| formula | symmetry | case | theory | remark | result |
|---|---|---|---|---|---|
| chromic anhydride | No. 62 | - | ML-r²SCAN+rVV10 | - | mean linear CTE at room temperature 22 ×10⁻⁶ K⁻¹ |
| amorphous Si84Sr16 oxynitride with 26% N | - | - | ML-r²SCAN | a learned potential made the glass | formation energy -2.4 eV atom⁻¹ |
| GeF2(011) covered by V(100) | - | - | ML-r²SCAN+rVV10 | this method failed a lab check | interfacial work of separation 2.7 J/m2 |
| amorphous Co59Ge41 oxide | - | - | ML-r²SCAN | a learned potential made the glass | total dielectric constant (electronic + ionic) 10 |
| La3Ga2Si2 | C2/m | - | ML-r²SCAN | - | unscreened plasma frequency 2.7 eV |
| V2BSi | Ama2 | (110) surface | ML-r²SCAN | - | work function Φ 4.6 eV |
| Cu2ZnSiSe2S2 | No. 42 | Cu vacancy defect (Vac_Cu), in the growth regime where the defect forms most readily | ML-r²SCAN with HSE06 band edges | further charges may be stable | defect formation energy with EF halfway between the VBM and CBM -0.1 eV |
| C4H13N3NiO6V2 | P-1 | - | ML-r²SCAN | - | r2SCAN-BTE orientationally averaged lattice thermal conductivity at room temperature in the isotopically pure limit 1.7 W/m-K |
| Na2Li6PtO6 | No. 58 | - | ML-r²SCAN | without LO-TO splitting | top zone-centre optical mode 678 1/cm |
| ZnTe/MgS0.125Se0.4375Te0.4375 on MgSe0.3125Te0.6875(001) | - | - | ML-HSE06 with spin–orbit coupling | this method failed a lab check | CBO (MgS0.125Se0.4375Te0.4375 relative to ZnTe) 0.0 eV |
| Fe2NbGe | Fm-3m | (110) surface | ML-r²SCAN+rVV10 | - | work function Φ 4.5 eV |
| F-43m CdSe(110) on Fm-3m Li3Sb(100) | - | - | ML-r²SCAN+rVV10 with HSE06 band edges | - | VBO (CdSe relative to Li3Sb) -1.7 eV |
| Ba4ZrAs4 | P21/c | - | ML-r²SCAN+rVV10 | - | predicted bandgap energy 1.3 eV |
| TcFe/amorphous Al2O3 | - | - | ML-r²SCAN | a learned potential made the glass | rigid work of separation 2.1 J/m2 |
| CsRbCdH4(023) slab | No. 63 | - | ML-GGA-PBEsol | - | E_vac − E_VBM 4.3 eV |
| bilayer of Ta2GeTe4 | - | - | ML-r²SCAN+rVV10 | this method failed a lab check | work of adhesion 0.34 J/m2 |
| Pm-3m HoTl(110) on C2/m Ga2O3(100) | - | - | ML-r²SCAN+rVV10 | this method failed a lab check | interfacial work of separation 1.7 J/m2 |
| Ba2Au4GaGe3 | P-4m2 | - | ML-r²SCAN | - | incompressibility 74 GPa |
| Nb3Ga/GaN(10-10) | - | - | ML-r²SCAN with HSE06 band edges | this method failed a lab check | ΦBn 0.9 eV |
| Er2(C2O4)(HPO3)2·4H2O | P-1 | - | ML-r²SCAN | - | hole effective mass mp* 14 m₀ |
| P-6m2 InSe(0001) on P-3m1 SrMg2Bi2(0001) | - | - | ML-r²SCAN+rVV10 with HSE06 band edges | - | VBO (InSe relative to SrMg2Bi2) -1.9 eV |
| YIr2(100) contact to RbTmS2(0001), lattice match 2 | - | - | ML-r²SCAN+rVV10 with HSE06 band edges | this method failed a lab check; 4f levels left out | ΦBn 2.5 eV |
| amorphous W51Hf49 | - | - | ML-r²SCAN | a learned potential made the glass | mass per unit volume 15.3 g/cm3 |
| carbon | No. 194 | dilute Al impurity | ML-r²SCAN+rVV10 | - | impurity solution energy relative to its pure element 6.0 eV |